Predictions of a model fitted to DFT for real and hypothetical materials (not calculations):

Calculations on CaV2(PO4)2 (space group C2/c) with ML-r²SCAN+U shifted to the HSE06 gap yield an efficiency of an ideal solar cell 0.5 μm thick by direct absorption of 0.1 %.